Learned estimates of DFT results for possibly hypothetical materials.

Compound  Space group  Functional  Result
IrTlS₃  I4₁/amd  ML-HSE06  predicted band gap 0.60 eV
IrRe₇ (101̄1)  P6₃/mmc  ML-PBEsol  work function 4.88 eV